Within ML-DFT (r2SCAN), intermetallic Y2ScPt2 (#15) is found to have a ΔHf (incl. SOC) of -1.08 eV atom⁻¹.